Estimates, from a fitted model

Columns: ML-estimated thermal conductivity κ [W/(m K)]; ML-estimated Debye temperature Θ_D [kelvins]; ML-estimated elastic modulus E [gigapascals]; ML-estimated hardness [GPa]; ML-estimated formation enthalpy [eV/atom]
GeTm₂Te₅ = 0.84 183 51 2.23 -1.0
SnCrTe₃ = 1.20 181 41.0 1.80 -0.31
B2Pb2O7 = 4.75 342 116 6.2 -1.7
Mn₃Si₂Se₆ = 3.07 200 48.0 2.24 -0.71
Zn₂NaBO₃F₂ = 3.11 354 62 4.27 -2.4
Ca5Al2Bi6 = 1.04 177 52 1.84 -0.72
TbAgSb = 2.61 232 94 2.46 -0.77
Mn₃Mg = 10.3 390 134 4.91 -0.03
BiNb₄Te₄ = 1.61 213 91 3.25 -0.49
ScO3 [P21/m] = 6.0 584 156 5.9 -2.5
Zn3Al2Si3O12 = 3.86 675 227 14.3 -2.9
P₂S₃ = 2.91 226 27.0 0.53 -0.25
Au₁₂V₂Ti = 13.4 178 111 2.38 -0.07
Cu3NbS3.7Se0.3 = 3.19 289 64 3.44 -0.70
LaAs₀.₄₇P₀.₅₃ = 2.82 284 98 4.10 -1.7
Hf₂Lu₂S₇ = 1.22 265 98 4.22 -2.0